BaCa2(AsO4)2 (space group R-3) was studied in ML-r2SCAN, where its r2SCAN electronic dielectric constant equals 3.21.

Within ML-r2SCAN, YbIn3H4I4 (space group Cc) is found to have an electronic part of the relative permittivity (ε_el) of 6.82.

Within ML-r2SCAN, KIr(PO4)2 (space group C2/m) is found to have an electronic part of the relative permittivity (ε_el) of 5.04.

Cd3In4O6F6 (space group I-43m) was studied in ML-HSE06, where its electronic part of the relative permittivity (ε_el) equals 3.40.

Within ML-r2SCAN, VBO4 (space group C2221) is found to have a r2SCAN electronic dielectric constant of 3.28.

Within ML-HSE06, Mg3ZnCd4GeSe7O3 (space group P-1) is found to have an electronic part of the relative permittivity (ε_el) of 5.10.

ordered GeSe0.2S0.8 (space group P21/c) was studied in ML-r2SCAN and r2SCAN+rVV10, where its electronic part of the relative permittivity (ε_el) equals 12.0.

Ti6InAgSe4O10 (space group P1) was studied in ML-r2SCAN, where its r2SCAN electronic dielectric constant equals 8.2.

Within ML-r2SCAN, Li5Al10P5Se6S4 (space group Pnnm) is found to have a r2SCAN electronic dielectric constant of 5.03.

tricalcium arsenate (Ca3(AsO4)2) (space group C2/c) was studied in ML-r2SCAN, where its electronic part of the relative permittivity (ε_el) equals 3.07.

Within ML-HSE06, on the structure from r2SCAN+U, Sr3BeP8O24 (space group R-3m) is found to have an electronic part of the relative permittivity (ε_el) of 2.45.

Sr2Cr3O5 (space group Cmmm) was studied in ML-PBEsol+U, where its electronic part of the relative permittivity (ε_el) equals 6.17.